Ir (001) bonded to Si3N4 (0001) (α-silicon nitride structure) / ML-r2SCAN+rVV10 with HSE06 band edges / n-type SBH 4.29 eV
Gd2Sc2Tl6B12O27 (space group P-1) / ML-r2SCAN meta-GGA (remark: without LO-TO splitting) / ω_max(Γ) 1522 cm-1
Sr4YCr2SbO11 (space group P2_1/c, no. 14) / ML-r2SCAN meta-GGA / formation energy per atom -2.87 eV per atom
amorphous Si88Mg12 oxide / an ML model of a learned potential / ρ 2.24 g/cm^3